In₃YN₄ (indium yttrium nitride) (Cm, monoclinic), (010) surface plane, from the bulk band edges
functional: ML-r2SCAN
ionization energy: 4.62 eV

Nb₂Ir₂InSb (niobium iridium indium antimonide) (I4̄2d, tetragonal), (001) surface plane, from the bulk band edges
functional: ML-r2SCAN
ionization energy: 4.54 eV

NaAg₇Cd₄Si₄S₁₆ (P1, triclinic), (001) surface plane, from the bulk band edges
functional: ML-r2SCAN+rVV10
ionization energy: 5.55 eV

Mg2Nb2O7 (P21/c), (010) surface, from the bulk band edges
functional: ML-HSE06
ionization energy: 8.12 eV

Li3Sb (P63/mmc), (10-10) surface, from the bulk band edges
functional: ML-r2SCAN
ionization energy: 3.16 eV

Sr3(PO4)2 (R-3m), (01-12) surface, from the bulk band edges
functional: ML-HSE06
ionization energy: 7.22 eV

Cs₂LiAgS₂O₈ (P1̄, triclinic), (211̄) surface plane, from the bulk band edges
functional: ML-HSE06
ionization energy: 6.75 eV

lanthanum scandium oxide (Pnma, orthorhombic), (010) surface plane, from the bulk band edges
functional: ML-HSE06
ionization energy: 5.16 eV

BaHfN₂ (barium hafnium nitride) (P4/nmm, tetragonal), (001) surface plane, from the bulk band edges
functional: ML-HSE06
ionization energy: 2.41 eV

ZnPtS₂ (zinc platinum sulfide) (R3̄, rhombohedral), (21̄1̄3) surface plane, from the bulk band edges
functional: ML-r2SCAN+rVV10
ionization energy: 5.63 eV

Na₂Fe(SeO₄)₂·2H₂O (P1̄, triclinic), (011̄) surface plane, from the bulk band edges
functional: ML-r2SCAN+U
ionization energy: 5.61 eV

RbMg₄(GdO₃)₃ (P2/c, monoclinic), (001) surface plane, from the bulk band edges
functional: ML-HSE06
ionization energy: 4.05 eV